Within ML-r²SCAN, Sr10Ge6F in I-42m is found to have a speed of longitudinal sound waves of 3.95 km s⁻¹. SrCuP4 in Cmcm was studied in ML-r²SCAN, where its mean atomic volume equals 19.9 A^3/atom. Within ML-r²SCAN, Cs4RbCe3O12 in P1 is found to have an energy offset of the next same-spin conduction band of 0.11 eV. glassy 63.2In2O3·12.3La2O3·24.6ZnO was studied in ML-r2SCAN+rVV10 (remark: a learned potential made the glass), where its avg. bond length equals 2.194 Å. Bi2Ge2O7 in P41212 was studied in ML-r2SCAN and HSE06, where its maximum shear piezoelectric response d_shear equals 2.59 pC/N. Within ML-r²SCAN, CaY3Co in Pm-3m is found to have an opaque-surface solar absorptance α_sol of 44.1 %. hexagonal LiO (11-20)/tetragonal BaTiO3 (110) was studied in ML-r2SCAN+rVV10, where its interface dipole equals -0.75 eV. Al0.1875Ga0.8125P/Si0.8125Ge0.1875 on Ge(110) was studied in ML-HSE06 with spin–orbit coupling, where its estimated band gap E_g of Si0.8125Ge0.1875 equals 0.89 eV. Within ML-r²SCAN, LaSc2Ru in P4/mmm is found to have a spin polarisation P(E_F) of 4 %. Within ML-r2SCAN+U, UNbRuO6 in P63mc is found to have a resistivity–mean free path product (ρλ) of 193 ×10⁻¹⁶ Ω m². Within ML-r2SCAN with HSE06 band edges, a Se vacancy in LiAgSc2Se4 in P2/m (in the growth environment that most promotes this defect) (remark: further charges may be stable) is found to have a formation energy in the +2 charge state with the Fermi level at the valence band maximum of 1.07 eV. Within ML-r²SCAN, Nb3Co5Cu2 in P4/mbm is found to have an elastic stiffness constant C11 of 265 GPa.